Estimated by a model fitted to DFT

Crystal & Method & Remark & Work of separation [J/m²] \\
\hline
Nb(110) (Im$\bar{3}$m) on K$_{2}$Te(110) (Fm$\bar{3}$m) & surrogate r2SCAN+rVV10 & this method failed a lab check: work of separation & 0.89 \\
TiC(100) (Fm$\bar{3}$m) on NiB(010) (Cmcm) & surrogate r2SCAN+rVV10 & - & 3.53 \\